Source of all values: a machine-learned model estimating the named method's output, not calculations or measurements. Some random noise has been added.

Density functional theory with ML-estimated r2SCAN puts the segregation energy for an interface between TiAl₃ and Ge(111) containing one C atom in place of a host Ge atom (remark: an idealized interface) at about -1.6 eV.
The ML-estimated r2SCAN value of the energy of segregation (dopant at the optimal interface site minus dopant in the semiconductor) for interstitial W at the interface of Ge(001) with an overlayer of Sr (fcc) (remark: an idealized interface) is -2.4 eV.
The ML-estimated r2SCAN value of the best-site segregation energy for one C atom in place of a host Ge atom sitting between the Ir film and the Ge(001) surface (remark: an idealized interface) is 0.0 eV.
In the ML-estimated r2SCAN description of the SrGe/Si(110) heterointerface hosting an interstitial Zr atom (remark: an idealized interface), the interface segregation energy (lowest-energy interface site minus semiconductor bulk site) is -1.40 eV.
Turning to one Fe atom in an interstitial position sitting between the W film and the SiGe(001) surface (remark: an idealized interface), the ML-estimated r2SCAN interface segregation energy amounts to about -2.0 eV.
For the interfacial dopant segregation energy of CaBi₂ on Si(001) with interstitial Cr at the interface (remark: an idealized interface), ML-estimated r2SCAN yields -0.8 eV.
Using ML-estimated r2SCAN, we find that the solute segregation energy (energy with the dopant at its preferred interface site less that with it in the semiconductor) for the N_i defect at the Ca₅Ge₃/Si(001) interface (remark: an idealized interface) is -2.2 eV.
The ML-estimated r2SCAN result for the segregation energy (negative when the best interface site is more stable than a site inside the semiconductor) of an interface between VGe₂ and Si(111) containing substitutional Be on the Si site (remark: an idealized interface) is -2.2 eV.
ML-estimated r2SCAN puts the segregation energy (dopant energy at the best interface site minus that inside the semiconductor) for a single B interstitial at an interface site in the BaGe₆/Si(110) stack (remark: an idealized interface) at about -1.4 eV.
Based on ML-estimated r2SCAN, the dopant segregation energy for substitutional N located at the Ge(111)/Bi boundary (remark: an idealized interface) is estimated at -0.8 eV.
The ML-estimated r2SCAN value of the solute segregation energy (energy with the dopant at its preferred interface site less that with it in the semiconductor) for the B_Si substitutional defect at an interface site in the Cu₃Se₂ (relaxed from COD 9009856)/Si(110) stack (remark: an idealized interface) is about -0.33 eV.
In the ML-estimated r2SCAN description of one Li atom in an interstitial position at the buried interface of Tl (hcp)-covered Ge(001) (remark: an idealized interface), the segregation energy (best interface site versus semiconductor bulk, negative values favour pile-up) is about -0.7 eV.
Entry for the YIn₃/Si(001) heterointerface hosting Be on a host lattice site (remark: an idealized interface): ML-estimated r2SCAN segregation energy (negative when the best interface site is more stable than a site inside the semiconductor) = about -1.75 eV.
Entry for an interface between a-HfSiO₄ and Si(001) containing Te on a host lattice site (remark: an idealized interface; a learned potential made the glass): ML-estimated r2SCAN dopant segregation energy (positive if the dopant prefers the semiconductor interior to every interface site) = -0.4 eV.
